Neural-network predictions:

Calculations on S_{Br} in orthorhombic Nb4CsBr11 (space group No. 51) (in the growth regime where the defect forms most readily) with ML-r2SCAN+rVV10 with HSE06 band edges (remark: further charges may be stable) yield a formation energy with the Fermi level at midgap of 0.4 eV.
Calculations on trigonal Co7Sn4Cd (space group No. 164) with ML-HSE06+D3 yield an estimated band gap Eg of 0.0 eV.
Calculations on Zr-ended ZrB2(0001) covered by Al3Sc(111) with ML-r2SCAN+rVV10 (remark: this method failed a lab check) yield a separation work of 3.5 J/m^2.
With ML-DFT (r2SCAN), we obtain for tetragonal Ti2Y3SiC8 (space group No. 139) an E_f of -0.4 eV atom⁻¹.
With ML-r2SCAN+rVV10 with HSE06 band edges, we obtain for Mo(110) on YAlO3(010) (orthorhombic perovskite structure) a Schottky barrier height for electrons of 3.5 eV.
Calculations on rhombohedral ZnRb4Sb2 (space group No. 166) with ML-hybrid DFT (HSE06) yield an estimated band gap Eg of 1.4 eV.
Calculations on In on Tm's site in Ba2Ra3Tm10O20 (space group Cmcm) with ML-r2SCAN with HSE06 band edges (remark: further charges may be stable; 4f levels left out) yield a (0/−) defect level above the top of the valence band of 4.2 eV.
Calculations on As_{Si} in orthorhombic Sr2SiSe4 (space group No. 40) with ML-r2SCAN+rVV10 with HSE06 band edges (remark: further charges may be stable) yield a (+/0) defect level above the top of the valence band of 1.8 eV.
Calculations on N-ended tungsten carbide-type TaN(10−12) covered by Rh(001) with ML-r2SCAN+rVV10 (remark: this method failed a lab check) yield a separation work of 3.1 J/m^2.
With ML-DFT (r2SCAN), we obtain for melt-quenched amorphous La₂O₃-SrO-SiO₂ (41.8 mol% La₂O₃ and 15.6 mol% SiO₂, balance SrO) (remark: a learned potential made the glass) a formation energy of -3.3 eV atom⁻¹.
Calculations on neutral V_{Nd} in rhombohedral Tm3PmNd4S8 (space group No. 166) (in the neodymium-rich limit) with ML-r2SCAN+rVV10 yield an energy of formation of 1.5 eV.
With ML-hybrid DFT (HSE06), we obtain for monoclinic PdGe11O24 (space group No. 5) an electronic part of the relative permittivity (εel) of 3.8.
Calculations on the AgMnP2Te6 homobilayer with ML-r2SCAN+rVV10 (remark: this method failed a lab check) yield a work of adhesion (Wad) of 0.32 J/m^2.
Calculations on rhombohedral In6TeO12 (space group No. 148) (evaluated at temperature T = 300 K) with ML-DFT (r2SCAN) yield a lattice contribution to thermal conductivity in the isotopically pure limit of 5 W/m-K.
With ML-DFT (r2SCAN), we obtain for neutral V_{Se} in monoclinic SnZnNi2Se4 (space group No. 7) (in the selenium-rich limit) an energy of formation of 2.2 eV.
With ML-DFT (r2SCAN), we obtain for the Ag–B exchange defect in rhombohedral AgBS2 (space group No. 161) (charge: 0) a close anti-site pair energy of 2.4 eV.